ML estimates for known or invented materials.

When Bi7GaO28Si8 (No. 5) is calculated with ML-DFT (r2SCAN), the predicted electronic band gap is 3.49 eV. We ran ML-DFT (r2SCAN) on Ga3IrRu3Zn (No. 166) and found that its predicted electronic band gap is 0.00 eV. When Cu5Ni4Rh (No. 74) is calculated with ML-DFT (r2SCAN), the predicted electronic band gap is 0.00 eV. We ran ML-DFT (r2SCAN) on CuH6La2 (No. 139) and found that its predicted electronic band gap is 0.00 eV.